Estimates, from a fitted model

For each compound: ML-estimated formation energy [eV/at.]; ML-estimated Young modulus [GPa]; ML-estimated Debye temperature [kelvin]; ML-estimated shear modulus G [GPa]; ML-estimated Knoop hardness [gigapascals]
La2CdO4: -3.02, 121, 340, 45.0, 5.0
Rb2KNdCl6: -2.42, 21.2, 170, 8.3, 0.55
thulium tribromide: -2.16, 23.1, 140, 8.9, 0.67
Yb2Ir2Se7: -1.01, 77, 200, 29.8, 3.14
Pr2Ge2O7 (Fd-3m): -2.92, 260, 560, 100, 13.0
PrFe2: -0.01, 78, 240, 29.7, 3.62
Rb2H2SeO5: -1.41, 23.7, 220, 9.3, 1.01
SmTm2BO6: -3.67, 183, 430, 73, 8.3